Surrogate-model predictions

The nearest-neighbour pair of the As_O substitutional defect and the Mo-on-In substitution in c-In2O3 was studied in ML-estimated HSE06 (remark: shallow levels aren't counted), where its E(+2/+1) − E_VBM equals 2.12 eV.
Within ML-HSE06, the Be_B-O_i pair in h-BN (remark: shallow levels aren't counted) is found to have a (+1/0) level measured from the valence band maximum of 0.45 eV.
Within surrogate HSE06, Ni at an interstitial site and Ga occupying one S site side by side in zinc-blende ZnS (remark: shallow levels aren't counted) is found to have a transition level for 0/-1 relative to the VBM of 1.99 eV.
A missing O atom beside P in place of one Mg atom in rock-salt MgO was studied in ML-predicted HSE06 (remark: shallow levels aren't counted), where its position of the +5/+4 level above the VBM equals 1.47 eV.
Within estimated HSE06, the Cu-on-Zr substitution in the first coordination shell of the O vacancy in monoclinic ZrO2 (remark: shallow levels aren't counted) is found to have a (-1/-3) level measured from the valence band maximum of 4.5 eV.
The 1NN complex of the P_O substitutional defect with the Ge-on-Al substitution in α-Al2O3 was studied in surrogate HSE06 (remark: shallow levels aren't counted), where its +2/+1 charge-state transition energy above the VBM equals 2.14 eV.
Within ML-predicted HSE06, the nearest-neighbour configuration of a single O vacancy and the Co_i defect in sinoite (Si2N2O) (remark: shallow levels aren't counted) is found to have a transition level above valence band (+2/+1) of 1.43 eV.
Within surrogate HSE06, a nearest-neighbor pair of zinc on the silicon site and molybdenum substituting for silicon in silicon (remark: shallow levels aren't counted) is found to have a +1/0 level relative to the VBM of 0.08 eV.
Sn substituting for Si next to substitutional Zn on the Si sublattice in β-Si3N4 was studied in ML-estimated HSE06 (remark: shallow levels aren't counted), where its E(-1/-2) − E_VBM equals 1.6 eV.
Within ML-estimated HSE06, a complex of aluminum incorporated on the carbon sublattice and vanadium incorporated on the silicon sublattice in 4H-SiC (remark: shallow levels aren't counted) is found to have a transition level above valence band (+1/0) of 0.76 eV.
Within ML-predicted HSE06, a complex of F on the O site and a Na_i interstitial in low quartz (SiO2) (remark: shallow levels aren't counted) is found to have a thermodynamic 0/-2 level above the valence band of 7.59 eV.
C in place of one As atom paired with P at a Ga site in zinc-blende GaAs was studied in ML-HSE06 (remark: shallow levels aren't counted), where its thermodynamic 0/-1 level above the valence band equals 1.16 eV.
Within ML-HSE06, As substituting for Ga and an interstitial Na atom on neighbouring sites in β-Ga2O3 (remark: shallow levels aren't counted) is found to have a transition level above valence band (+3/+1) of 2.47 eV.
The Mg_Ga-C_i complex in wurtzite GaN (P63mc) was studied in ML-predicted HSE06 (remark: shallow levels aren't counted), where its 0/-1 charge-state transition energy above the VBM equals 2.41 eV.
Substitutional As on the N sublattice next to a Sc atom occupying an Al site in wurtzite AlN was studied in ML-HSE06 (remark: shallow levels aren't counted), where its ε(+1/0) − E_V equals 1.46 eV.
Within surrogate HSE06, the Ga_Si-P_Si complex in zircon, ZrSiO4 (remark: shallow levels aren't counted) is found to have a 0/-2 ionization level above the VBM of 5.84 eV.
Within ML-estimated HSE06, Si substituting for La paired with interstitial Mn in rhombohedral LaAlO3 (remark: shallow levels aren't counted) is found to have a transition level for +4/+3 relative to the VBM of 1.78 eV.
Within ML-estimated HSE06, a nearest-neighbor pair of Ti on the Ge site and N on the O site in alpha-quartz GeO2 (P3121) (remark: shallow levels aren't counted) is found to have a ε(+2/+1) − E_V of 1.44 eV.
Within ML-estimated HSE06, substitutional La on the Be sublattice paired with N at an O site in wurtzite BeO (remark: shallow levels aren't counted) is found to have a position of the +2/+1 level above the VBM of 1.27 eV.
A complex of Mg on the Ga site and Zn substituting for Ga in CuAu-I ordered InGaAs2 (P-4m2) (an ordered alloy) was studied in ML-HSE06 (remark: shallow levels aren't counted), where its energy of the -1/-2 transition above the valence band top equals 0.21 eV.
Within surrogate HSE06, B on Ge's site next to interstitial C in diamond-cubic Ge (Fd-3m) (remark: shallow levels aren't counted) is found to have a 0/-1 ionization level above the VBM of 0.52 eV.
Within estimated HSE06, Sb substituting for Si and N on the O sublattice on neighbouring sites in hafnon, HfSiO4 (remark: shallow levels aren't counted) is found to have a ε(0/-2) referenced to the valence band edge of 5.49 eV.
Within estimated HSE06, In on the Hf sublattice directly beside a single Se atom replacing O in monoclinic HfO2 (P21/c) (remark: shallow levels aren't counted) is found to have a thermodynamic +3/+1 level above the valence band of 1.48 eV.
A complex of the C-on-O substitution and interstitial C at nearest-neighbour separation in wurtzite ZnO (P63mc) was studied in estimated HSE06 (remark: shallow levels aren't counted), where its +1/0 level, VBM-referenced equals 2.13 eV.